the LiYF4(101)–Zr(0001) interface was studied in ML-r2SCAN+rVV10 (remark: this method failed a lab check), where its work of separation W_sep equals 0.92 J/m2.
the Nb2C(01−11)–Ag(001) interface was studied in ML-r2SCAN+rVV10 (remark: this method failed a lab check), where its work of separation W_sep equals 2.45 J/m2.
Within ML-r2SCAN+rVV10, Cr(110) on CoSi(001) (FeSi structure) (remark: this method failed a lab check) is found to have a work of separation W_sep of 4.06 J/m2.
Pt(111) on KBr(110) (rock salt structure) was studied in ML-r2SCAN+rVV10 (remark: this method failed a lab check), where its work of separation W_sep equals 0.60 J/m2.
Within ML-r2SCAN+rVV10, Sb(0001) on Sr-ended SrHfO3(101) (orthorhombic perovskite structure) (remark: this method failed a lab check) is found to have a work of separation W_sep of 0.37 J/m2.
Within ML-r2SCAN+rVV10, the Al-ended V2AlC(0001)–NiAl(110) interface (remark: this method failed a lab check) is found to have a work of separation W_sep of 3.08 J/m2.
Within ML-r2SCAN+rVV10, the ZrN(110)–Re(0001) interface (remark: this method failed a lab check) is found to have a work of separation W_sep of 3.92 J/m2.
the MgCO3(10−14)–Au(111) interface was studied in ML-r2SCAN+rVV10 (remark: this method failed a lab check), where its work of separation W_sep equals 0.44 J/m2.
Mo(110) on IrO2(110) (rutile structure) was studied in ML-r2SCAN+rVV10 (remark: this method failed a lab check), where its work of separation W_sep equals 4.10 J/m2.
the Sr-ended SrHfO3(010)–Bi(0001) interface was studied in ML-r2SCAN+rVV10 (remark: this method failed a lab check), where its work of separation W_sep equals 0.36 J/m2.
the K-ended KMgF3(001)–Os(0001) interface was studied in ML-r2SCAN+rVV10 (remark: this method failed a lab check), where its work of separation W_sep equals 0.33 J/m2.
the Mg2SiO4(100)–Cu(001) interface was studied in ML-r2SCAN+rVV10 (remark: this method failed a lab check), where its work of separation W_sep equals 0.97 J/m2.
the VN(110)–Cd(0001) interface was studied in ML-r2SCAN+rVV10 (remark: this method failed a lab check), where its work of separation W_sep equals 1.64 J/m2.
the HfSi(111)–RuAl(110) interface was studied in ML-r2SCAN+rVV10 (remark: this method failed a lab check), where its work of separation W_sep equals 3.79 J/m2.
Within ML-r2SCAN+rVV10, the SnO2(101)–TiN(001) interface (remark: this method failed a lab check) is found to have a work of separation W_sep of 2.23 J/m2.
the Al2SiO5(101)–Ni(001) interface was studied in ML-r2SCAN+rVV10 (remark: this method failed a lab check), where its work of separation W_sep equals 1.14 J/m2.
In(101) on Pd-ended PdCoO2(0001) (delafossite structure) was studied in ML-r2SCAN+rVV10 (remark: this method failed a lab check), where its work of separation W_sep equals 3.70 J/m2.
Within ML-r2SCAN+rVV10, the B-ended NbB2(0001)–Mo(110) interface (remark: this method failed a lab check) is found to have a work of separation W_sep of 5.53 J/m2.
Pb(111) on Mo-ended Mo2B(001) (CuAl2 structure) was studied in ML-r2SCAN+rVV10 (remark: this method failed a lab check), where its work of separation W_sep equals 2.60 J/m2.
Within ML-r2SCAN+rVV10, the N-ended tungsten carbide-type TaN(10−12)–Pt(111) interface (remark: this method failed a lab check) is found to have a work of separation W_sep of 2.34 J/m2.
Within ML-r2SCAN+rVV10, the layered boron nitride-type BN(0001)–Mg(0001) interface (remark: this method failed a lab check) is found to have a work of separation W_sep of 0.22 J/m2.
Within ML-r2SCAN+rVV10, the C49-type TiSi2(111)–Ce(001) interface (remark: this method failed a lab check) is found to have a work of separation W_sep of 2.89 J/m2.
Within ML-r2SCAN+rVV10, the polar orthorhombic hafnia-type HfO2(100)–Ga(010) interface (remark: this method failed a lab check) is found to have a work of separation W_sep of 0.88 J/m2.
the tetragonal zirconia-type ZrO2(001)–Ce(111) interface was studied in ML-r2SCAN+rVV10 (remark: this method failed a lab check), where its work of separation W_sep equals 2.05 J/m2.